Approximate values from a learned model for materials that may not exist (not calculations):

* SrCu2Ga2 (P4/nmm): ML-r2SCAN cohesive energy of the solid 3.35 eV/atom